Estimates for ideal, clean interfaces

Within ML-predicted r2SCAN+rVV10, CoSi2 (111) (Fm-3m) on CaPtO3 (010) (Cmcm) (remark: this method failed a lab check: work of separation) is found to have a work of separation of 1.9 J/m². NbTe2 (20-1) (C2/m) on ZnPdF6 (01-12) (R-3) was studied in ML-predicted r2SCAN+rVV10 (remark: this method failed a lab check: work of separation), where its work of separation equals 0.5 J/m².